compound  symmetry  case  theory  result
Rb2MoSe2S  C2/m, #12  temperature: 300  ML-r2SCAN+rVV10  κ_L (avg., isotopically pure, 300 K, r2SCAN-BTE) 0.57 W/(m·K)
Nb2AlIn3S6  I-4  temperature: 300  ML-r2SCAN+rVV10  κ_L (avg., isotopically pure, 300 K, r2SCAN-BTE) 0.86 W/(m·K)
K2CoGeO4  Pna2_1, #33  temperature: 300 K  ML-r2SCAN+U  monoisotopic lattice thermal conductivity 1.13 W/(m·K)
sodium germanate  P3_1, #144  -  ML-r2SCAN  κ_L (avg., isotopically pure, 300 K, r2SCAN-BTE) 3.06 W/(m·K)
KNa2Sb  Iba2, #45  temperature: 300  ML-r2SCAN  κ_L (avg., isotopically pure, 300 K, r2SCAN-BTE) 0.81 W/(m·K)
Hf3CrNi3AsPtO15  P4_2nm, #102  temperature: 300 K  ML-r2SCAN+U  monoisotopic lattice thermal conductivity 8.0 W/(m·K)
InGa3S4  P3m1  -  ML-r2SCAN+rVV10  κ_L (avg., isotopically pure, 300 K, r2SCAN-BTE) 17.4 W/(m·K)
strontium disulfide  C2/c, #15  temperature: 300 K  ML-r2SCAN  monoisotopic lattice thermal conductivity 4.3 W/(m·K)